Note: every value here is a machine-learned estimate of the named method's result; none was calculated or measured. Some random noise has been added.

In this work, the E_bind (neutral pair from neutral constituents, positive means attraction) for Au in an interstitial position adjacent to Cl in an interstitial position in HfSiO4 (I41/amd) at the ML-hybrid DFT (HSE06) level is 2.0 eV.
If ML-hybrid DFT (HSE06) is used for Fe_Si–Zn_Si in zinc-blende Si₀.₅Ge₀.₅ (atomically ordered alloy), the resulting binding energy (positive if they attract) (between neutral defects) is about 0.1 eV.
For a system consisting of a pair made of an interstitial aluminum atom and an interstitial tantalum atom in cubic boron arsenide (No. 216), the ML-hybrid DFT (HSE06) binding energy (positive if they attract) (between neutral defects) is about 1.0 eV.
The ML-hybrid DFT (HSE06) functional places the complex binding energy (neutral pair from neutral constituents, energy cost of separating the pair) for Ag on Al's site next to interstitial Cl in α-Al2O3 (R-3c) at 2.42 eV.
The entry for an interface between Ru and Ge(111) containing Sb occupying one Ge site (remark: an idealized interface) records the ML-DFT (r2SCAN) interfacial segregation energy (energy at the preferred interface site, taking the semiconductor interior as zero) as -0.95 eV.
The association energy (energy released on pairing) for neutral pair from neutral constituents for the Ni$_{Ge}$–Co$_{i}$ center in rutile germania (#136), according to ML-hybrid DFT (HSE06), is 3.51 eV.
Note that the ML-hybrid DFT (HSE06) E_b (neutral pair from neutral constituents, positive means attraction) for a complex of oxygen-site nitrogen and cerium-site scandium in fluorite cerium(IV) oxide is 0.1 eV.
ML-hybrid DFT (HSE06) predicts the pairing energy (positive means attraction) for neutral defects for Cu on Y's site next to interstitial C in cubic Y2O3 (Ia-3) to be 3.33 eV.
